# Machine-learning estimates (not first-principles results)

- As7Mg4SbSi4 in P1, triclinic: ML-HSE06 estimated VBM–CBM gap 1.84 eV
- AlCdGeInN4 in Pc, monoclinic: ML-r²SCAN+rVV10 hole effective mass 1.49 m0